triclinic SbB2O3F3 [P1, no. 1] | ML-r2SCAN+rVV10 | bulk modulus B_0: 34.7 GPa
cubic Cd3BeSe4 [P-43m, no. 215], In at the Cd position | ML-r2SCAN+rVV10 with HSE06 band edges (remark: further charges may be stable) | ε(+/0) − E_v: 2.08 eV
Si(001)–Nb3Sn interface | ML-r2SCAN with HSE06 band edges (remark: this method failed a lab check) | electron barrier height: 0.34 eV
CaHCl [P4/nmm] | ML-r2SCAN+rVV10 (remark: without LO-TO splitting) | top zone-centre optical mode: 1068 cm⁻¹
monoclinic Y4Co2Sn5 [C2/m, no. 12], (010) surface | ML-DFT (r2SCAN) | work function φ: 3.90 eV
orthorhombic Ba36Sr5Au15O10 [Immm, no. 71], (010) surface | ML-DFT (r2SCAN) | r²SCAN adsorption energy of S: -2.95 eV
cubic Ca4P2Te [Fd-3m, no. 227], (110) surface | ML-DFT (r2SCAN) | ionisation energy: 3.93 eV
amorphous SiO2/HfO2 with an oxide layer of 75% Gd and 25% La | ML-DFT (r2SCAN) (remark: a learned potential made the glass; this method failed a lab check; the HfO2 is largely crystalline) | V_th shift: -0.506 V
Cs8In2Sn6Te19 [I41/amd] | ML-r2SCANh | high-frequency dielectric constant: 6.09
LaPu2F11 [Ibam], (110) surface, from the bulk band edges | ML-hybrid DFT (HSE06) | ionisation energy: 9.88 eV
Si0.78125Ge0.21875/Si0.125Ge0.875 on Si0.5Ge0.5(001) | ML-HSE06+SOC (remark: this method failed a lab check) | VBO (Si0.78125Ge0.21875 relative to Si0.125Ge0.875): -0.56 eV
cubic NbNiZn [F-43m, no. 216] | ML-DFT (r2SCAN) (remark: without LO-TO splitting) | top zone-centre optical mode: 248 cm⁻¹
amorphous SiO2/HfO2 with an oxide layer of 75% Ti and 25% Ge | ML-DFT (r2SCAN) (remark: a learned potential made the glass; this method failed a lab check; the HfO2 is largely crystalline) | V_th shift: -0.081 V
tetragonal V3Au2 [P4/mbm, no. 127], neutral vacant vanadium site, V-rich conditions | ML-DFT (r2SCAN) | energy of formation: 1.66 eV
1L WS2 in contact with Hf(10-10) | ML-r2SCAN+rVV10 with HSE06 band edges (remark: this method failed a lab check) | electron barrier height: 0.84 eV
orthorhombic perovskite SmScO3 | ML-r2SCAN+U and HSE06 | high-frequency dielectric constant: 4.19